Estimates for ideal, clean interfaces

the Tl(0001)–YF3(001) interface was studied in estimated r²SCAN+rVV10 (remark: this method failed a lab check: a work of adhesion's change between two substrates), where its work of separation (WoS) equals 0.42 J m-2.
Within estimated r²SCAN+rVV10, the Fm-3m HfB12(110)/I-43d Bi4Si3O12(110) interface (remark: this method failed a lab check: work of separation) is found to have a work of interfacial separation of 1.56 J m-2.
Within estimated r²SCAN+rVV10, P6/mmm NbAu2(10-11) on P63mc CdSe(10-10) (remark: this method failed a lab check: work of separation) is found to have a work of interfacial separation of 1.29 J m-2.
Within estimated r²SCAN+rVV10, the P63/mmc AuSn(10-10)/P63/mmc Sr(10-11) interface is found to have a work of interfacial separation of 2.22 J m-2.
Within estimated r²SCAN+rVV10, the I-4 Zr3Te(100)/I-42m Cu2ZnGeSe4(001) interface (remark: this method failed a lab check: work of separation) is found to have a work of interfacial separation of 2.01 J m-2.
the P6/mmm ZrB2(10-11)/P42/mnm MgSb2O6(001) interface was studied in estimated r²SCAN+rVV10 (remark: this method failed a lab check: work of separation), where its work of interfacial separation equals 4.51 J m-2.
Within estimated r²SCAN+rVV10, the Pm-3m MgPd(111)/Fm-3m TaN(100) interface is found to have a work of interfacial separation of 2.03 J m-2.
Within estimated r²SCAN+rVV10, the R-3c Ga2O3(01-12)/R-3 ZnPtF6(01-12) interface is found to have a work of interfacial separation of 0.78 J m-2.
Within estimated r²SCAN+rVV10, the P-3m1 HfS2(0001)/F-43m YPtSb(110) interface is found to have a work of interfacial separation of 0.77 J m-2.
Within estimated r²SCAN+rVV10, the Pm-3m SrHg(100)/Fm-3m Rh(111) interface is found to have a work of interfacial separation of 2.8 J m-2.
the Fm-3m CdF2(111)/R-3 CrGeTe3(0001) interface was studied in estimated r²SCAN+rVV10, where its work of interfacial separation equals 0.45 J m-2.
the P63/mmc Ru(0001)/Fm-3m SnTe(100) interface was studied in estimated r²SCAN+rVV10 (remark: this method failed a lab check: work of separation), where its work of interfacial separation equals 2.22 J m-2.
Fm-3m Pd(111) on P42/mnm NiF2(101) was studied in estimated r²SCAN+rVV10 (remark: this method failed a lab check: work of separation), where its work of interfacial separation equals 0.91 J m-2.
Within estimated r²SCAN+rVV10, the Pm-3m TmAu(100)/P42/mnm ZnF2(100) interface (remark: this method failed a lab check: work of separation) is found to have a work of interfacial separation of 2.74 J m-2.
Within estimated r²SCAN+rVV10, the P4/mmm CoPt(100)/Pnma SrHfO3(001) interface (remark: this method failed a lab check: work of separation) is found to have a work of interfacial separation of 1.49 J m-2.
Within estimated r²SCAN+rVV10, Cmcm BaPdS2(010) on I41/amd BaCu2O2(100) is found to have a work of interfacial separation of 0.95 J m-2.